According to ML-r2SCAN+rVV10, rutile-structured SnO₂(100) covered by Rh(111) has a spacing of 1.6 Å.